Rough figures, taken from calculations and perturbed at random

approximate HSE06 run on monoclinic HfO2 (P21/c), V_Hf vacancy paired with a missing oxygen atom (remark: the host may rearrange around v_Hf–v_O(0); the host may rearrange around v_Hf(-2)) finished: pair binding energy at total charge 0 = 2.53 eV